Estimates from a network trained on simulations for real and hypothetical materials (not calculations).

[ML-r2SCAN with HSE06 band edges] film of Sc2Pt on ZnO(000-1) (remark: this method failed a lab check): electron barrier = -0.08 eV
[ML-r2SCAN with HSE06 band edges] V3Ir on diamond(111) (remark: this method failed a lab check): electron barrier = 3.92 eV
[ML-r2SCAN with HSE06 band edges] film of YAu on diamond(001) (remark: this method failed a lab check): electron barrier = 4.48 eV
[ML-r2SCAN with HSE06 band edges] ScGe on Si(111), with segregated Pt (remark: this method failed a lab check): electron barrier = 0.37 eV
[ML-r2SCAN with HSE06 band edges] film of YNi3 on β-Ga2O3(001) (remark: this method failed a lab check): electron barrier = -0.03 eV
[ML-r2SCAN with HSE06 band edges] film of Pt5Ga3 on Si(001) (remark: this method failed a lab check): electron barrier = 0.69 eV
[ML-r2SCAN with HSE06 band edges] film of Ti2N on GaN(0001) (remark: this method failed a lab check): electron barrier = 0.71 eV
[ML-r2SCAN with HSE06 band edges] ErAu on ZnO(000-1) (remark: this method failed a lab check; 4f levels left out): electron barrier = -0.15 eV